Surrogate-model predictions

Calculations on a film of FeRh (100) on SrZn2As2 (10-11) with surrogate r²SCAN+rVV10 (remark: this method failed a lab check: work of separation) yield an ideal work of separation (W_sep) of 1.78 J/m2.
Calculations on a film of RuAl (110) on IrSi (011) (MnP type) with surrogate r²SCAN+rVV10 (remark: this method has passed no lab check, and failed one on pairs that react) yield a separation work of 4 J/m2.
With surrogate r²SCAN+rVV10, we obtain for a film of NiB (010) on YbPd (110) an ideal work of separation (W_sep) of 2.74 J/m2.
Calculations on I4/mcm Zr2Ni(110) on F-43m CdTe(111)B with surrogate r²SCAN+rVV10 (remark: this method failed a lab check: work of separation) yield an ideal work of separation (W_sep) of 2.33 J/m2.
Calculations on a film of Hf3AlN (001) on Dy2O2Te (101) with surrogate r²SCAN+rVV10 (remark: this method failed a lab check: work of separation) yield an ideal work of separation (W_sep) of 1.94 J/m2.
With surrogate r²SCAN+rVV10, we obtain for a film of ThRh3 (100) on YSF (10-10) (remark: this method failed a lab check: work of separation) an ideal work of separation (W_sep) of 1.9 J/m2.
Calculations on a film of ZrRu (110) on CuInO2 (01-12) with surrogate r²SCAN+rVV10 (remark: this method failed a lab check: work of separation) yield an ideal work of separation (W_sep) of 2.76 J/m2.
Calculations on a film of HfIr3 (111) on AlF3 (0001) with surrogate r²SCAN+rVV10 (remark: this method failed a lab check: work of separation) yield an ideal work of separation (W_sep) of 1.34 J/m2.
With surrogate r²SCAN+rVV10, we obtain for a film of hexagonal La (0001) on Nb4O5 (201) an ideal work of separation (W_sep) of 2.02 J/m2.
Calculations on a film of ZrMo2 (100) on monoclinic BiVO4 (010) with surrogate r²SCAN+rVV10 (remark: this method failed a lab check: work of separation) yield an ideal work of separation (W_sep) of 2.86 J/m2.
Calculations on P-3m1 Ag2F(10-10) on I4/mmm MoSi2(001) with surrogate r²SCAN+rVV10 yield an ideal work of separation (W_sep) of 2.33 J/m2.
With surrogate r²SCAN+rVV10, we obtain for a film of LuIr2 (100) on Hf (0001) an ideal work of separation (W_sep) of 4.76 J/m2.
Calculations on a film of Nb5Te4 (110) on CoSi2 (110) with surrogate r²SCAN+rVV10 yield an ideal work of separation (W_sep) of 1.58 J/m2.
With surrogate r²SCAN+rVV10, we obtain for P63/mmc Cr2AlC(0001) on P63/mmc Sr(10-10) an ideal work of separation (W_sep) of 2.19 J/m2.
Calculations on C2/m MgV2O6(001) on P212121 Ag2SiO3(001) with surrogate r²SCAN+rVV10 yield an ideal work of separation (W_sep) of 1.08 J/m2.
With surrogate r²SCAN+rVV10, we obtain for P-3m1 CaCd2As2(0001) on Fm-3m CdF2(111) an ideal work of separation (W_sep) of 0.53 J/m2.
Calculations on a film of LuS (100) on LaPt2 (110) with surrogate r²SCAN+rVV10 yield an ideal work of separation (W_sep) of 2.24 J/m2.
Calculations on Cmcm ZrSi(010) on P63mc MgTe(10-10) with surrogate r²SCAN+rVV10 (remark: this method failed a lab check: work of separation) yield an ideal work of separation (W_sep) of 0.74 J/m2.
With surrogate r²SCAN+rVV10, we obtain for Pm-3m TmMg(100) on F-43m HoNiSb(110) (remark: this method failed a lab check: work of separation) an ideal work of separation (W_sep) of 2.38 J/m2.
With surrogate r²SCAN+rVV10, we obtain for a film of Ag (111) on RbLaSe2 (10-14) (remark: this method failed a lab check: work of separation) an ideal work of separation (W_sep) of 0.63 J/m2.
With surrogate r²SCAN+rVV10, we obtain for a film of HoTl (110) on Cu3Au (111) an ideal work of separation (W_sep) of 2.49 J/m2.
Calculations on a film of Cu (110) on ferroelectric orthorhombic ZrO2 (110) with surrogate r²SCAN+rVV10 (remark: this method failed a lab check: work of separation) yield an ideal work of separation (W_sep) of 1.87 J/m2.
With surrogate r²SCAN+rVV10, we obtain for a film of Co2Si (101) on BaMg2Sb2 (0001) (remark: this method failed a lab check: work of separation) an ideal work of separation (W_sep) of 1.99 J/m2.
Calculations on a film of TaGe2 (10-11) on TiAl (101) with surrogate r²SCAN+rVV10 yield an ideal work of separation (W_sep) of 3.1 J/m2.